ML estimates for possibly hypothetical materials.

orthorhombic Mn₃BAs (space group Cmcm, No. 63) / ML-DFT-r2SCAN / resistivity–mean free path product along the worst axis 33.8 ×10⁻¹⁶ Ω m²